## interface between amorphous Si₂Pr₂O₇ and Ga₂AsSb
ML-r²SCAN with hybrid band edges results
remark: a learned potential made the glass; this method failed a lab check; 4f levels left out
conduction band discontinuity (Si₂Pr₂O₇ relative to Ga₂AsSb): 3.1 eV

## InZnBi₂AlO₆ in P2/m, no. 10
ML-r2SCAN meta-GGA results
B0: 80 GPa

## Hf₃Co₄P₄ in Immm, no. 71, interchange of one Co atom and one Hf atom, charge: 0
ML-r2SCAN meta-GGA results
energy required to interchange two atoms on nearby lattice sites: 3.4 eV

## Nb₃Rh contact to Ge(001)
ML-r²SCAN with HSE06 band edges results
remark: this method failed a lab check
Schottky barrier to the conduction band: 0.5 eV